ML estimates for known or invented materials:

Compound	Space group	Case	Theory	Result
Ag(XeF2)2(AsF6)	I4/mcm	-	ML-r2SCAN+rVV10	mh (∥ ab) 2.7 mₑ
palladium lead bromide (PdPb2Br8)	C2/c	-	ML-r2SCAN + SOC	r2SCAN band gap with spin-orbit coupling 1.0 eV
LaAu4N2	R-3m	-	ML-r2SCAN meta-GGA	Young's modulus 62 GPa
NiTaBO5	C2/c	-	ML-r2SCAN+U	VB1–VB2 splitting in the spin channel of the VBM 0.09 eV
Rb2PtO4	Pnma	(100) surface, from the bulk band edges	ML-r2SCAN meta-GGA	electron affinity 3.3 eV
BaYCuOS2	Cmcm	-	ML-HSE06 hybrid DFT	predicted lowest direct bandgap including spin-orbit interaction 2.7 eV
strontium nickel oxide (SrNi3O4)	Ama2	-	ML-r2SCAN+U shifted to the HSE06 gap	refractive index at a wavelength of 589 nm 2.5
tantalum selenide (Ta2Se3)	P6_3/mmc	-	ML-r2SCAN+rVV10	magnetization M 0.00 Bohr magnetons per atom
CoV2O6	P-31m	-	ML-r2SCAN+U	maximum local moment m_max 2.7 μ_B
ScHfW4 intermetallic	F-43m	-	ML-r2SCAN meta-GGA	imaginary dielectric function ε2 (interband only) at 0.5 eV 44
K2Li2ThO4	C2/m	-	ML-r2SCAN + SOC	r2SCAN band gap with spin-orbit coupling 4.0 eV
Ti2MnCo	Fm-3m	-	ML-r2SCAN meta-GGA	density of electronic states at εF 0.29 per eV per atom